Estimated by a model fitted to DFT

Task: estimate the ML-estimated r2SCAN result for Ga_i, q = +3 in rutile GeO2.
Answer: migration barrier 0.27 eV

Task: estimate the ML-estimated HSE06 result for the Ti_Mo-Ni_i complex in 2H-MoS2 [P63/mmc].
Answer: binding energy (positive if they attract) (between neutral defects) 1.48 eV

Task: estimate the ML-predicted HSE06 result for Mg on Zr moving with a neighbouring V_Zr in charge state -6 in ZrO2 [P42/nmc] (tetragonal).
Answer: energy barrier for diffusion (excluding formation) 2.48 eV

Task: estimate the surrogate HSE06 result for the Ge_C-V_Si pair in 3C-SiC.
Answer: binding energy of the pair in charge state 0 2.76 eV

Task: estimate the ML-HSE06 result for Br_O with a neighbouring V_O, q = +3 in α-quartz SiO2.
Answer: rate-limiting migration barrier 3.62 eV

Q: What does ML-predicted HSE06 give for interstitial Co in the 0 charge state in α-Al2O3?
A: The migration enthalpy is 1.66 eV.

Task: estimate the ML-predicted HSE06 result for a nearest-neighbor pair of a Fe_i interstitial and W at an Al site in wurtzite AlN [P63mc] (remark: shallow levels aren't counted).
Answer: 0/-1 ionization level above the VBM 4.67 eV

Task: estimate the ML-HSE06 result for the Li_In-H_i pair in bixbyite In2O3 (remark: shallow levels aren't counted).
Answer: ε(0/-1) referenced to the valence band edge 0.86 eV